ML estimates for known or invented materials (not first-principles results):

compound & space group & system & theory & result \\
\hline
TiSnO4 & Cmmm & at 300 K & ML-r2SCAN meta-GGA & isotopically pure lattice thermal conductivity 17.5 W/(m K) \\
Ba3La2Nd6MgS16 & P-4, no. 81 & at a temperature of 300 K & ML-r²SCAN+rVV10 & isotopically pure lattice thermal conductivity 1.78 W/(m K) \\
Na2ZnSn5 & Cc & at 300 K & ML-r²SCAN+rVV10 & isotopically pure lattice thermal conductivity 0.65 W/(m K) \\
BaSrCu2S3 & C2, no. 5 & at a temperature of 300 K & ML-r2SCAN meta-GGA & isotopically pure lattice thermal conductivity 1.16 W/(m K) \\
LiMgB13C & Ima2 & at 300 K & ML-r2SCAN meta-GGA & isotopically pure lattice thermal conductivity 17.3 W/(m K) \\
ScBO3 & R-3c, no. 167 & - & ML-r2SCAN meta-GGA & mean lattice thermal conductivity with one isotope of each element at 300 K by the Boltzmann equation in r2SCAN 17.0 W/(m K) \\
KAsO3 & P2_1/c, no. 14 & - & ML-r2SCAN meta-GGA & mean lattice thermal conductivity with one isotope of each element at 300 K by the Boltzmann equation in r2SCAN 0.85 W/(m K) \\
Mg2Pb3S8 & P4332 & - & ML-r2SCAN meta-GGA & mean lattice thermal conductivity with one isotope of each element at 300 K by the Boltzmann equation in r2SCAN 2.38 W/(m K) \\
MgSc2Se2S2 & P-1, no. 2 & at a temperature of 300 K & ML-r2SCAN meta-GGA & isotopically pure lattice thermal conductivity 4.9 W/(m K) \\
NdAlH6 & R-3m, no. 166 & - & ML-r2SCAN meta-GGA & mean lattice thermal conductivity with one isotope of each element at 300 K by the Boltzmann equation in r2SCAN 9.8 W/(m K) \\
GaSi4H3Se & P21/m & at 300 K & ML-r2SCAN meta-GGA & isotopically pure lattice thermal conductivity 6.9 W/(m K) \\
SrB6C8 & P-42_1m, no. 113 & at a temperature of 300 K & ML-r2SCAN meta-GGA & isotopically pure lattice thermal conductivity 53 W/(m K) \\